Estimates, from a fitted model

compound | ML-estimated elastic constant C11 [GPa]
V0.9Cu0.1 = 250
Ta0.9Mo0.1 = 290
GaPSe4 = 42
ZrBr2.8126F0.0574 = 34
Fe0.23V1.77O3 = 300
Cs3MnCl5 = 29
Lu6Cd4Se13 = 79
As0.06Sb0.94 = 90
HoNi2B2N = 320
IrIn = 230
Tl0.7Na0.3InSe2 = 47
Al0.8Co6.32W0.748N0.132 = 280
AgRbCl2 = 42
Tb2Zr2O7 = 310
Fe0.83Cu0.17 = 190
NiPdF6 = 72
LaSb12Au4 (Im-3) = 120
Ti1.22Au0.78 = 200
Cs4Hf3Zr2Te6Se6 = 66
NaCuCl3 (Pm-3m) = 27
AlAs0.25P0.75 = 130
Ni2YGa = 170
Zn0.74S0.018Fe0.162Mg0.08Al1.99O4 = 290
Hf0.35Br0.65 = 80
CeO6 = 60
Ni0.25Ca0.75O = 230
La1.7Sr0.3CuO4 (I4/mmm) = 250
K3Ga2Br2Cl7 = 20
MgVO4 = 190
Si3Ag4 = 140